* crystalline Tc3Mo on amorphous Al2O3: ML-r²SCAN (remark: a learned potential made the glass) unrelaxed work of separation 2.08 J/m²
* LaRu on amorphous SiO2: ML-r²SCAN (remark: a learned potential made the glass) unrelaxed work of separation 1.86 J/m²
* largely disordered LuTi electrode on Al2O3: ML-r²SCAN (remark: a learned potential made the glass) unrelaxed work of separation 4.68 J/m²
* Sr3V electrode on SiO2: ML-r²SCAN (remark: a learned potential made the glass) unrelaxed work of separation 3.03 J/m²
* Ag3Re electrode on SiO2: ML-r²SCAN (remark: a learned potential made the glass) unrelaxed work of separation 0.19 J/m²
* W3Hf electrode on Al2O3, with 7 interfacial O atoms per nm²: ML-r²SCAN (remark: a learned potential made the glass) unrelaxed work of separation 2.31 J/m²
* largely disordered LuTi electrode on Al2O3, with 2 interfacial O atoms per nm²: ML-r²SCAN (remark: a learned potential made the glass) unrelaxed work of separation 4.36 J/m²
* Ru3Mn on amorphous Al2O3: ML-r²SCAN (remark: a learned potential made the glass) unrelaxed work of separation 1.63 J/m²